Machine-learning estimates, not calculations

At the ML-estimated r2SCAN+rVV10 level, hexagonal Re (10$\bar{1}$0) deposited on trigonal La$_2$O$_2$S (0001) (remark: this method failed a lab check: work of separation) shows an ideal work of separation of 1.37 J/m^2.

At the ML-estimated r2SCAN+rVV10 level, cubic AuZn (110) deposited on orthorhombic Sr$_2$SnS$_4$ (010) (remark: this method failed a lab check: work of separation) shows an ideal work of separation of 0.65 J/m^2.

At the ML-estimated r2SCAN+rVV10 level, tetragonal TaO$_2$ (100) deposited on orthorhombic ScGe$_2$ (001) shows an ideal work of separation of 1 J/m^2.

According to ML-estimated r2SCAN+rVV10, hexagonal Hf$_5$Si$_3$ (0001) deposited on rhombohedral Pt$_2$Te$_3$ (0001) has an ideal work of separation of 2.13 J/m^2.

At the ML-estimated r2SCAN+rVV10 level, Sr (001) deposited on cubic perovskite-type SrMoO$_3$ (110) (remark: this method has passed no lab check, and failed one on pairs that react) shows an ideal work of separation of 1.39 J/m^2.

According to ML-estimated r2SCAN+rVV10, Fm-3m BaF2(111) on Fm-3m CdF2(110) has an ideal work of separation of 0.89 J/m^2.

According to ML-estimated r2SCAN+rVV10, trigonal Ag$_2$F (10$\bar{1}$0) deposited on orthorhombic SrCO$_3$ (001) (remark: this method failed a lab check: work of separation) has an ideal work of separation of 0.97 J/m^2.

According to ML-estimated r2SCAN+rVV10, hexagonal Re (10$\bar{1}$0) deposited on body-centered cubic Mo (100) has an ideal work of separation of 5.25 J/m^2.

At the ML-estimated r2SCAN+rVV10 level, P6422 TaSi2(0001) on Pm-3m LaZn(110) shows an ideal work of separation of 2.82 J/m^2.

At the ML-estimated r2SCAN+rVV10 level, trigonal Co$_2$AlSi$_2$ (0001) deposited on hexagonal NiAs (10$\bar{1}$1) shows an ideal work of separation of 2.54 J/m^2.

At the ML-estimated r2SCAN+rVV10 level, Zr (0001) deposited on B-ended CuAl2-type Ta$_2$B (001) (remark: this method has passed no lab check, and failed one on pairs that react) shows an ideal work of separation of 4.6 J/m^2.

According to ML-estimated r2SCAN+rVV10, monoclinic Al$_2$Ge$_2$O$_7$ (100) deposited on monoclinic Cu$_2$SiS$_3$ (010) has an ideal work of separation of 0.99 J/m^2.

According to ML-estimated r2SCAN+rVV10, cubic LaRh$_2$ (100) deposited on tetragonal SmSF (001) (remark: this method failed a lab check: work of separation) has an ideal work of separation of 1.87 J/m^2.

According to ML-estimated r2SCAN+rVV10, P63/mmc Ti3SiC2(0001) on Fm-3m GeTe(100) (remark: this method failed a lab check: work of separation) has an ideal work of separation of 3.26 J/m^2.

According to ML-estimated r2SCAN+rVV10, Im-3m Ta(110) on P21/c MoO2(100) has an ideal work of separation of 3.51 J/m^2.

According to ML-estimated r2SCAN+rVV10, Ba(110) on NiGe(111) (MnP structure) (remark: this method has passed no lab check, and failed one on pairs that react) has an ideal work of separation of 2.02 J/m^2.

According to ML-estimated r2SCAN+rVV10, Hf (0001) deposited on MnP-type PtSi (011) (remark: this method has passed no lab check, and failed one on pairs that react) has an ideal work of separation of 3.8 J/m^2.

At the ML-estimated r2SCAN+rVV10 level, NaCl-type ThP (100) deposited on cubic TmAu (100) shows an ideal work of separation of 2.02 J/m^2.

At the ML-estimated r2SCAN+rVV10 level, B2 PrCd (100) deposited on tetragonal Sr$_4$As$_2$O (101) (remark: this method failed a lab check: work of separation) shows an ideal work of separation of 1.13 J/m^2.

According to ML-estimated r2SCAN+rVV10, CsCl-type ErMg (110) deposited on orthorhombic Cu$_3$Ge (100) has an ideal work of separation of 2.66 J/m^2.

At the ML-estimated r2SCAN+rVV10 level, P63/mmc Ti3Al(10-10) on C2/m MgV2O6(10-1) (remark: this method failed a lab check: work of separation) shows an ideal work of separation of 3.78 J/m^2.

At the ML-estimated r2SCAN+rVV10 level, Cu3Au-type HfIr$_3$ (110) deposited on trigonal Er$_2$O$_2$Se (01$\bar{1}$1) (remark: this method failed a lab check: work of separation) shows an ideal work of separation of 1.92 J/m^2.

At the ML-estimated r2SCAN+rVV10 level, Nb (110) deposited on MgB-ended aluminium diboride-type MgB$_2$ (10$\bar{1}$4) (remark: this method has passed no lab check, and failed one on pairs that react) shows an ideal work of separation of 3.2 J/m^2.

At the ML-estimated r2SCAN+rVV10 level, tetragonal HfSiS (001) deposited on orthorhombic NiGe (001) shows an ideal work of separation of 0.92 J/m^2.

At the ML-estimated r2SCAN+rVV10 level, tetragonal Ba$_2$SnO$_4$ (001) deposited on L-Mg$_2$NF (001) shows an ideal work of separation of 1.53 J/m^2.

According to ML-estimated r2SCAN+rVV10, face-centered cubic Au (100) deposited on antifluorite K$_2$S (110) (remark: this method failed a lab check: work of separation) has an ideal work of separation of 0.83 J/m^2.

According to ML-estimated r2SCAN+rVV10, tetragonal Ba$_3$SiO$_5$ (110) deposited on orthorhombic TlF (100) has an ideal work of separation of 0.61 J/m^2.

At the ML-estimated r2SCAN+rVV10 level, Rh(001) on S-ended Ti2SC(0001) (211 MAX structure) (remark: this method has passed no lab check, and failed one on pairs that react) shows an ideal work of separation of 2.79 J/m^2.

At the ML-estimated r2SCAN+rVV10 level, B32 LiGa (100) deposited on orthorhombic V$_3$B$_4$ (110) shows an ideal work of separation of 2.75 J/m^2.

At the ML-estimated r2SCAN+rVV10 level, Rh (001) deposited on C40-type VSi$_2$ (11$\bar{2}$1) (remark: this method has passed no lab check, and failed one on pairs that react) shows an ideal work of separation of 5.14 J/m^2.

At the ML-estimated r2SCAN+rVV10 level, MgCu2-type ScNi$_2$ (111) deposited on tetragonal ZrSiS (001) shows an ideal work of separation of 2 J/m^2.

At the ML-estimated r2SCAN+rVV10 level, cubic MgPd (100) deposited on cubic CoSi$_2$ (110) shows an ideal work of separation of 3.34 J/m^2.